Surrogate-model predictions

Pbcn W2C(010) on I4/mmm HfH2(112)
functional: estimated r²SCAN+rVV10
ideal work of separation: 3.55 J/m2